Compound & Symmetry & Case & Theory & Remark & Result \\
\hline
GeWO₄ & P2₁/m & - & ML-r²SCAN & - & predicted band gap 1.93 eV \\
Y2MgGeS5 & P-1 & (1-20) surface, from the bulk band edges & ML-HSE & - & ionization energy 5.48 eV \\
BaCaEu₂C₂Br₄N₄ & P1̄ & - & ML-HSE & - & predicted band gap 3.19 eV \\
Sn₁₂As₁₀Te₇₈ glass (at.%) & - & - & ML-r²SCAN & a learned potential made the glass & static dielectric constant 40.1 \\
(HfO₂)₀.₆₁₆(Al₂O₃)₀.₁₆₃(ZrO₂)₀.₂₂₁ glass & - & - & ML-r2SCAN with HSE06's shift & a learned potential made the glass; this method failed a lab check & predicted Tauc gap 5.42 eV \\
Ca6GeN2 & C2/m & - & ML-r2SCAN+rVV10 & - & formation energy -0.78 eV/atom \\
Nb3RhN & Cmcm & - & ML-r²SCAN & - & predicted band gap 0.00 eV \\
(011)-oriented Sb₄SSe₅ surface & P2₁/c & - & ML-r2SCAN+rVV10 & - & ionization energy 5.53 eV \\
Ag3TeSe2 & Imm2 & (310) surface & ML-r²SCAN & - & surface energy 0.23 J/m2 \\
Cs2CdSiSe4 & I-4 & - & ML-r2SCAN+rVV10 & - & mean electron effective mass 0.30 m_e \\
film of ScGe₂(021) on ZnAl₂O₄(110) & - & - & ML-r2SCAN+rVV10 with HSE06 band edges & this method failed a lab check & electron barrier 2.38 eV \\
crystalline NiZr on HfO₂ & - & - & ML-r²SCAN & a learned potential made the glass; this method failed a lab check & effective work function 3.61 eV \\
(111)-oriented PbBr₂ surface & Fm3̄m & - & ML-r²SCAN & - & ionization energy 7.01 eV \\
Ga₄₅As₇Sb₂₁Te₂₇ glass (at.%) & - & - & ML-r2SCAN with HSE06's shift & a learned potential made the glass; this method failed a lab check & predicted Tauc gap 0.58 eV \\
MgLu₂O₄ & Pnma & - & ML-HSE & - & electronic permittivity 3.49 \\
In₀.₁₈₇₅Al₀.₃₁₂₅Ga₀.₅As/Al₀.₄₃₇₅Ga₀.₅₆₂₅As heterojunction (substrate: Al₀.₉₃₇₅Ga₀.₀₆₂₅P(001)) & - & - & ML-HSE06 with spin–orbit coupling & this method failed a lab check & electron barrier from the first layer into the second 0.03 eV \\